Machine-learning estimates, not calculations

Q: What does surrogate HSE06 hybrid DFT give for K at an interstitial site paired with a Na substitutional (K_i–Na_C) in cubic diamond (carbon)?
A: The pairing energy (positive means attraction) for Fermi energy at the valence band edge is 1.1 eV.

Task: estimate the ML-predicted HSE06 hybrid DFT result for Sc substituting for Hf paired with Ga substituting for Hf (Sc_Hf–Ga_Hf) in HfZrO4 (hafnium zirconate) (No. 7) (modeled as an ordered alloy).
Answer: pairing energy (positive means attraction) for Fermi energy at mid-gap -0.09 eV

Task: estimate the estimated HSE06 hybrid DFT result for Ni substituting for Mo paired with F substituting for S (Ni_Mo–F_S) in 2H-moly disulfide.
Answer: pairing energy (positive means attraction) for Fermi energy at mid-gap 1.26 eV

Task: estimate the ML-predicted HSE06 hybrid DFT result for Re on In's site next to interstitial Mn in zinc-blende InP (F-43m).
Answer: pairing energy (positive means attraction) for Fermi energy at the valence band edge -0.87 eV

Q: What does ML-predicted HSE06 hybrid DFT give for Lu substituting for Si paired with Ca substituting for Si (Lu_Si–Ca_Si) in α-quartz silicon(IV) oxide?
A: The pairing energy (positive means attraction) for Fermi energy at mid-gap is -0.7 eV.

Q: What does surrogate HSE06 hybrid DFT give for Na substituting for La paired with As substituting for O (Na_La–As_O) in hexagonal lanthanum sesquioxide?
A: The pairing energy (positive means attraction) for (As_O-Na_La)[1−] formed from As_O[1+] + Na_La[2−] is 1.07 eV.

Q: What does surrogate HSE06 hybrid DFT give for Li on Zn's site next to P on O's site in wurtzite ZnO (P63mc)?
A: The pairing energy (positive means attraction) for (Li_Zn-P_O)[1−] formed from Li_Zn[1−] + P_O[0] is 0.33 eV.

Q: What does ML-predicted HSE06 hybrid DFT give for Ta substituting for Ti paired with Al substituting for Ti (Ta_Ti–Al_Ti) in tetragonal strontium titanium trioxide?
A: The pairing energy (positive means attraction) for (Al_Ti-Ta_Ti)[0] formed from Al_Ti[1−] + Ta_Ti[1+] is -0.06 eV.

Task: estimate the ML-predicted HSE06 hybrid DFT result for In substituting for Ge paired with As substituting for Ge (In_Ge–As_Ge) in zincblende SiGe (modeled as an ordered alloy).
Answer: pairing energy (positive means attraction) for (As_Ge-In_Ge)[0] formed from As_Ge[1+] + In_Ge[1−] 0.36 eV

Task: estimate the ML-estimated HSE06 hybrid DFT result for Fe at an interstitial site paired with a Si vacancy defect (Fe_i–v_Si) in 4H-carborundum (No. 186).
Answer: pairing energy (positive means attraction) for (v_Si-Fe_i)[0] formed from v_Si[1−] + Fe_i[1+] 3.58 eV

Task: estimate the surrogate HSE06 hybrid DFT result for Li at an interstitial site paired with Zn substituting for Si (Li_i–Zn_Si) in sinoite (disilicon dinitride oxide).
Answer: pairing energy (positive means attraction) for Fermi energy at the conduction band edge -0.4 eV

Task: estimate the estimated HSE06 hybrid DFT result for Mg substituting for Cd paired with Cl substituting for Te (Mg_Cd–Cl_Te) in zincblende cadmium(II) telluride.
Answer: pairing energy (positive means attraction) for (Cl_Te-Mg_Cd)[1+] formed from Cl_Te[1+] + Mg_Cd[0] 0.24 eV

Q: What does surrogate HSE06 hybrid DFT give for Ca substituting for Zr paired with Be substituting for Zr (Ca_Zr–Be_Zr) in monoclinic zirconium(IV) oxide (No. 14)?
A: The pairing energy (positive means attraction) for neutral defects is 1.54 eV.

Q: What does ML-HSE06 hybrid DFT give for K on Hf's site next to Zr on Hf's site in monoclinic HfO2 (P21/c)?
A: The pairing energy (positive means attraction) for Fermi energy at mid-gap is 0.07 eV.

Task: estimate the ML-HSE06 hybrid DFT result for Fe at an interstitial site paired with Fe substituting for B (Fe_i–Fe_B) in hexagonal boron nitride.
Answer: pairing energy (positive means attraction) for neutral defects 2.65 eV

Q: What does ML-predicted HSE06 hybrid DFT give for W substituting for Ga paired with Br substituting for N (W_Ga–Br_N) in wurtzite gallium mononitride (No. 186)?
A: The pairing energy (positive means attraction) for (Br_N-W_Ga)[0] formed from Br_N[0] + W_Ga[0] is 0.9 eV.

Task: estimate the ML-predicted HSE06 hybrid DFT result for Sc substituting for Ce paired with Al substituting for Ce (Sc_Ce–Al_Ce) in ceria (ceric oxide) (No. 225).
Answer: pairing energy (positive means attraction) for Fermi energy at mid-gap 0.21 eV

Task: estimate the ML-predicted HSE06 hybrid DFT result for Zr substituting for Ti paired with Re substituting for Ti (Zr_Ti–Re_Ti) in anatase titanium(IV) oxide (No. 141).
Answer: pairing energy (positive means attraction) for neutral defects 0.01 eV

Task: estimate the ML-estimated HSE06 hybrid DFT result for H at an interstitial site paired with Zr substituting for Ca (H_i–Zr_Ca) in CaF2 (calcium difluoride) (No. 225).
Answer: pairing energy (positive means attraction) for neutral defects 3.38 eV

Task: estimate the surrogate HSE06 hybrid DFT result for Sn substituting for Ga paired with Sb substituting for Ga (Sn_Ga–Sb_Ga) in zincblende gallium monoarsenide (No. 216).
Answer: pairing energy (positive means attraction) for Fermi energy at mid-gap -0.59 eV

Task: estimate the ML-predicted HSE06 hybrid DFT result for Al on Cu's site next to interstitial Co in Cu2O (Pn-3m).
Answer: pairing energy (positive means attraction) for (Al_Cu-Co_i)[1+] formed from Al_Cu[0] + Co_i[1+] 0.41 eV

Q: What does ML-estimated HSE06 hybrid DFT give for H at an interstitial site paired with S substituting for O (H_i–S_O) in InGaZnO4 (indium gallium zinc oxide) (No. 10) (modeled as an ordered alloy)?
A: The pairing energy (positive means attraction) for (S_O-H_i)[5+] formed from S_O[4+] + H_i[1+] is -1.09 eV.

Task: estimate the ML-HSE06 hybrid DFT result for an O vacancy defect paired with Sn substituting for Al (v_O–Sn_Al) in alpha-aluminum(III) oxide (No. 167).
Answer: pairing energy (positive means attraction) for (Sn_Al-v_O)[2−] formed from Sn_Al[1−] + v_O[1−] 2.45 eV

Q: What does estimated HSE06 hybrid DFT give for Bi on Si's site next to interstitial Cl in diamond cubic Si (Fd-3m)?
A: The pairing energy (positive means attraction) for (Bi_Si-Cl_i)[0] formed from Bi_Si[0] + Cl_i[0] is 0.58 eV.

Q: What does estimated HSE06 hybrid DFT give for C on S's site next to Fe on W's site in 2H-WS2 (P63/mmc)?
A: The pairing energy (positive means attraction) for (C_S-Fe_W)[2−] formed from C_S[0] + Fe_W[2−] is 0.13 eV.

Q: What does surrogate HSE06 hybrid DFT give for C at an interstitial site paired with P substituting for Al (C_i–P_Al) in zincblende aluminium arsenide (No. 216)?
A: The pairing energy (positive means attraction) for neutral defects is 2.3 eV.

Q: What does ML-predicted HSE06 hybrid DFT give for Ba on Hf's site next to Ga on Si's site in HfSiO4 (I41/amd)?
A: The pairing energy (positive means attraction) for (Ba_Hf-Ga_Si)[2+] formed from Ba_Hf[1+] + Ga_Si[1+] is 0.42 eV.

Task: estimate the surrogate HSE06 hybrid DFT result for Cl on Ge's site next to a vacancy of Ge in diamond-cubic Ge (Fd-3m).
Answer: pairing energy (positive means attraction) for Fermi energy at mid-gap 3.36 eV

Task: estimate the estimated HSE06 hybrid DFT result for Se substituting for N paired with Nb substituting for Si (Se_N–Nb_Si) in β-trisilicon tetranitride.
Answer: pairing energy (positive means attraction) for neutral defects 2.26 eV

Task: estimate the ML-estimated HSE06 hybrid DFT result for K on Ga's site next to S on O's site in beta-Ga2O3 (C2/m).
Answer: pairing energy (positive means attraction) for Fermi energy at mid-gap 1.21 eV

Task: estimate the estimated HSE06 hybrid DFT result for a vacancy of Sb next to interstitial Co in zinc-blende GaSb (F-43m).
Answer: pairing energy (positive means attraction) for neutral defects 1.59 eV

Q: What does ML-HSE06 hybrid DFT give for Al on Sc's site next to C on O's site in cubic Sc2O3 (Ia-3)?
A: The pairing energy (positive means attraction) for neutral defects is 0.86 eV.